Neural-network predictions for possibly hypothetical materials (not first-principles results):

Crystal, Symmetry, Case, Theory, Result
Na2Zn2TeO6, Cm, -, ML-r2SCAN meta-GGA, estimated band gap 2.4 eV
Gd1 Ge2 Ru2, "I4/mmm, #139", (103) surface, ML-r2SCAN meta-GGA, surface energy γ 1.5 J/m²